1. SrY2Mg9 (space group P21/m): ML-r2SCAN real part of the relative permittivity at 633 nm -9.4
2. rhombohedral Mg15Ti16RuO48 (space group No. 146): ML-r2SCAN E_bind of the hole polaron 377 meV